Machine-learning estimates, not calculations

ZrCoBi(100) [F-43m] with a Ca4P2O(001) [I4/mmm] overlayer; estimated r2SCAN+rVV10; work of separation 1.73 J/m²
manganese(II) fluoride (100) [P4_2/mnm] with a calcium fluoride (111) [Fm-3m] overlayer; estimated r2SCAN+rVV10; work of separation 0.74 J/m²
sodium fluoride (100) [Fm-3m] with a ZrRu(110) [Pm-3m] overlayer; estimated r2SCAN+rVV10 (remark: this method failed a lab check: work of separation); work of separation 0.9 J/m²
Fd-3m Ge(111) on P42/mmc PtS(100); estimated r2SCAN+rVV10; work of separation 1.82 J/m²